Formula; Space group; Functional; Result
SnV4S8; F-43m; ML-DFT-r2SCAN; mean linear thermal expansion at 300 K 10.7 ppm/K
CuAsO3; #164; ML-r²SCAN, quasi-harmonic to first order; mean linear thermal expansion at 300 K by r2SCAN 13.4 10⁻⁶/K